Surrogate-model predictions

| Formula | Theory | Remark | Result |
|---|---|---|---|
| Im-3m Na(110) on P63/mmc Tb(10-10) | ML-r²SCAN+rVV10 | - | work of separation per unit area 0.84 J/m² |
| cubic BaMoO3 (100) grown on cubic Nb3Pt (100) | ML-r²SCAN+rVV10 | - | work of separation per unit area 3.3 J/m² |
| monoclinic TiO (20-1) grown on cubic AlP (110) | ML-r²SCAN+rVV10 | this method failed a lab check: work of separation | work of separation per unit area 1.27 J/m² |
| I4/mmm TaNi2(110) on I41/a SrZnF4(112) | ML-r²SCAN+rVV10 | this method failed a lab check: work of separation | work of separation per unit area 1.51 J/m² |
| hexagonal Na3As (10-10) grown on rhombohedral MgTiO3 (0001) | ML-r²SCAN+rVV10 | - | work of separation per unit area 1.49 J/m² |
| hexagonal ZnO (10-10) grown on rhombohedral RhF3 (01-12) | ML-r²SCAN+rVV10 | - | work of separation per unit area 1.41 J/m² |
| tetragonal BaO2 (001) grown on tetragonal PbTiO3 (210) | ML-r²SCAN+rVV10 | - | work of separation per unit area 1.04 J/m² |
| Pt3Sn (111)/Zr-ended aluminium diboride-type ZrB2 (0001) | ML-r²SCAN+rVV10 | this method has passed no lab check, and failed one on pairs that react | interface separation energy 4.86 J/m² |
| Sc (0001)/rutile-type SnO2 (110) | ML-r²SCAN+rVV10 | this method failed a lab check: a work of adhesion's change between two substrates | interface separation energy 4.8 J/m² |
| fluorite-type NiSi2 (111) grown on AuCu3-type TmIn3 (100) | ML-r²SCAN+rVV10 | - | work of separation per unit area 2.09 J/m² |
| Cmcm CaAg(010) on P-3m1 HfS2(0001) | ML-r²SCAN+rVV10 | this method failed a lab check: work of separation | work of separation per unit area 1.28 J/m² |
| CsCl-type TmTl (111) grown on cubic Si (111) | ML-r²SCAN+rVV10 | this method failed a lab check: work of separation | work of separation per unit area 2.52 J/m² |
| orthorhombic ZnSb (100) grown on tetragonal BiOI (001) | ML-r²SCAN+rVV10 | - | work of separation per unit area 0.18 J/m² |
| P2/c NiWO4(120) on Cmcm BaPdS2(010) | ML-r²SCAN+rVV10 | - | work of separation per unit area 0.92 J/m² |
| trigonal TiTe2 (0001) grown on fcc Pt (111) | ML-r²SCAN+rVV10 | - | work of separation per unit area 1.52 J/m² |
| Pm-3m AuZn(100) on P41212 Ti5Si4(101) | ML-r²SCAN+rVV10 | - | work of separation per unit area 2.96 J/m² |
| bcc Nb (100) grown on tetragonal NbP (103) | ML-r²SCAN+rVV10 | - | work of separation per unit area 4.02 J/m² |
| C15 YRh2 (100) grown on sulvanite-type Cu3TaTe4 (100) | ML-r²SCAN+rVV10 | this method failed a lab check: work of separation | work of separation per unit area 1.64 J/m² |
| Mo (110)/olivine-type BeAl2O4 (100) | ML-r²SCAN+rVV10 | this method failed a lab check: a work of adhesion's change between two substrates | interface separation energy 1.91 J/m² |
| Pb (001)/CuAl2-type Ta2Si (112) | ML-r²SCAN+rVV10 | this method has passed no lab check, and failed one on pairs that react | interface separation energy 1.79 J/m² |
| cubic LuPd (100) grown on hexagonal Sr (10-11) | ML-r²SCAN+rVV10 | - | work of separation per unit area 1.94 J/m² |
| fluorite-type PtIn2 (111) grown on hexagonal AlN (10-10) | ML-r²SCAN+rVV10 | this method failed a lab check: work of separation | work of separation per unit area 1.27 J/m² |
| orthorhombic Pb3O4 (100) grown on trigonal Li2CeP2 (0001) | ML-r²SCAN+rVV10 | - | work of separation per unit area 0.71 J/m² |
| Sr (001)/C40-type VSi2 (11−21) | ML-r²SCAN+rVV10 | this method has passed no lab check, and failed one on pairs that react | interface separation energy 1.58 J/m² |